Estimates, from a fitted model

# ML-estimated volume per atom [Å³]; ML-estimated θ_D [kelvins]; ML-estimated indentation hardness [gigapascals]; ML-estimated formation enthalpy [eV atom⁻¹]
Mo0.74PbW0.26O4 14.94 235 2.43 -1.83
Gd2CaNiO5 12.77 387 7.2 -3.07
CeVI4 36.6 127 1.05 -1.31
Li3Zn2Au3 14.91 221 1.94 -0.42
SrSiMoO8 15.35 327 4.21 -2.19
NaHo4VHgS10 21.2 259 3.58 -1.70
Ba3Na3BSi3N8 14.89 397 6.9 -1.13
LiSi4Ir 14.32 498 11.1 -0.42
TbOsSb3 23.3 242 4.01 -0.51
V4Cu9Br2O18 12.89 363 5.0 -1.47
Hf3VSnGe4 17.69 331 6.0 -0.58
Mn5Se4I2O12 16.21 277 2.96 -1.36
Y3Cu14Ge6 14.74 337 4.86 -0.33
In8H8N4O 15.46 229 2.73 -0.17
K11C7PtON2Cl 24.6 218 1.42 -0.58
SiH4N2O 9.26 481 2.56 -0.93